According to ML-r²SCAN+rVV10, amorphous (Hf0.6Te0.4)O2 (remark: a learned potential made the glass) has a formation energy of -2.66 eV/atom.